Estimates, from a fitted model

Columns: ML-estimated fundamental band gap [eV]; ML-estimated linear thermal expansion coefficient [10⁻⁶ K⁻¹]; ML-estimated formation enthalpy [eV/atom]; ML-estimated Vickers hardness [GPa]; ML-estimated Debye temperature [K]
Mg₂GeS₄ = 3.2 12 -1.19 3.3 375
Ba₃Cr₁.₉Nb₀.₁O₈ = 1.2 14 -2.74 5.1 312
TiCo₀.₆₄Ni₀.₃₆O₃ = 2.2 10 -2.49 7.3 568
Y₀.₀₆Ho₀.₉₄CuO₂ = 3.6 3.7 -2.66 5.2 324
CsNdHgS₃ = 3.0 17 -1.49 1.5 178
SrMn₂P₂O₈ = 4.9 11 -2.73 4.4 444
Sn₀.₉₈Hf₀.₀₂S₀.₇₂Te₁.₂₈ = 0.71 14 -0.32 1.0 166
Lu₃Sc₅O₁₂ = 5.9 9 -3.94 12 524
orthorhombic Ni₂PdO₄ (Imma, no. 74) = 1.8 10 -1.01 9 453
Rb₆Dy₄W₃O₁₈ = 3.7 11 -2.81 5.4 320
Nb0.4Bi0.6Se2 = 0.74 14 -0.52 1.6 170
HfTe₀.₁₃O₁.₈₇ = 3.7 6.8 -3.66 10 413
SmB₀.₉₅Sb₀.₀₅S₃ = 2.5 12 -1.45 3.4 300
YbMn0.7Ni0.3O3 = 1.6 10 -2.78 12 436
ScGa₃N₄ = 3.6 4.9 -1.00 14 586
HTiAsO5 = 3.4 9 -2.06 4.9 484